Machine-learning estimates, not calculations

{"formula": "titanium disilicide (001) [Fddd] covered by tantalum dioxide (100)", "xc": "ML-predicted r2SCAN+rVV10", "work of separation (WoS) [J m⁻²]": 1.83}
{"formula": "P63/mmc Hf(10-10) on P-6m2 WC(10-11)", "xc": "ML-predicted r2SCAN+rVV10", "work of separation (WoS) [J m⁻²]": 4.59}
{"formula": "tungsten carbide (10-10) covered by molybdenum mononitride (10-10)", "xc": "ML-predicted r2SCAN+rVV10", "work of separation (WoS) [J m⁻²]": 4.22}
{"formula": "cubic gallium nitride (111)A covered by terbium(0001)", "xc": "ML-predicted r2SCAN+rVV10", "remark": "this method failed a lab check: work of separation", "work of separation (WoS) [J m⁻²]": 3.95}
{"formula": "copper indium diselenide (110) covered by lithium zinc phosphide (110)", "xc": "ML-predicted r2SCAN+rVV10", "work of separation (WoS) [J m⁻²]": 1.27}
{"formula": "titanium disilicide (001) [Cmcm] covered by ZrIr3(100)", "xc": "ML-predicted r2SCAN+rVV10", "work of separation (WoS) [J m⁻²]": 5.11}
{"formula": "zinc(0001) covered by ruthenium diboride (100)", "xc": "ML-predicted r2SCAN+rVV10", "work of separation (WoS) [J m⁻²]": 2.26}
{"formula": "nickel oxide (100) covered by cesium lead chloride (100)", "xc": "ML-predicted r2SCAN+rVV10", "work of separation (WoS) [J m⁻²]": 0.61}
{"formula": "zirconium monosulfide (001) covered by Nb5B6(010)", "xc": "ML-predicted r2SCAN+rVV10", "work of separation (WoS) [J m⁻²]": 2.55}
{"formula": "Fm-3m Cu(100) on I4/mcm Ta2B(001)", "xc": "ML-predicted r2SCAN+rVV10", "work of separation (WoS) [J m⁻²]": 4.35}
{"formula": "ScRh3(100) covered by V6Si5(010)", "xc": "ML-predicted r2SCAN+rVV10", "work of separation (WoS) [J m⁻²]": 5.46}
{"formula": "C49-structured titanium disilicide (010)–palladium(001) interface", "xc": "ML-predicted r2SCAN+rVV10", "remark": "this method has passed no lab check, and failed one on pairs that react", "interfacial cleavage energy [J m⁻²]": 4.52}
{"formula": "Sc3InN(110) covered by TiIr3(110)", "xc": "ML-predicted r2SCAN+rVV10", "work of separation (WoS) [J m⁻²]": 4.07}
{"formula": "Cr3C(001) covered by chromium dioxide (101)", "xc": "ML-predicted r2SCAN+rVV10", "work of separation (WoS) [J m⁻²]": 4.29}
{"formula": "FeAl6(001) covered by ytterbium(111)", "xc": "ML-predicted r2SCAN+rVV10", "work of separation (WoS) [J m⁻²]": 2.22}
{"formula": "gallium phosphide (100) covered by Ba3SnO(100)", "xc": "ML-predicted r2SCAN+rVV10", "remark": "this method failed a lab check: work of separation", "work of separation (WoS) [J m⁻²]": 1.86}
{"formula": "Ti2AlN(0001) covered by AuSn4(001)", "xc": "ML-predicted r2SCAN+rVV10", "work of separation (WoS) [J m⁻²]": 3.2}
{"formula": "tungsten diselenide (0001) covered by Ti3O(0001)", "xc": "ML-predicted r2SCAN+rVV10", "remark": "this method failed a lab check: work of separation", "work of separation (WoS) [J m⁻²]": 1.53}
{"formula": "praseodymium hexaboride (111) covered by monoclinic molybdenum dioxide (100)", "xc": "ML-predicted r2SCAN+rVV10", "work of separation (WoS) [J m⁻²]": 1.85}
{"formula": "rhombohedral alumina(01-12) covered by LiTl(110)", "xc": "ML-predicted r2SCAN+rVV10", "remark": "this method failed a lab check: work of separation", "work of separation (WoS) [J m⁻²]": 1.25}
{"formula": "Pt2Si3(0001) covered by tantalum disilicide (10-10)", "xc": "ML-predicted r2SCAN+rVV10", "work of separation (WoS) [J m⁻²]": 3.21}
{"formula": "barium fluoride (111)–nickel(001) interface", "xc": "ML-predicted r2SCAN+rVV10", "remark": "this method failed a lab check: a work of adhesion's change between two substrates", "interfacial cleavage energy [J m⁻²]": 0.67}
{"formula": "Ba2ZrS4(001) covered by dicobalt silicide (100)", "xc": "ML-predicted r2SCAN+rVV10", "remark": "this method failed a lab check: work of separation", "work of separation (WoS) [J m⁻²]": 1.93}
{"formula": "Pm-3m YZn(110) on Cmc21 MoP2(010)", "xc": "ML-predicted r2SCAN+rVV10", "work of separation (WoS) [J m⁻²]": 2.43}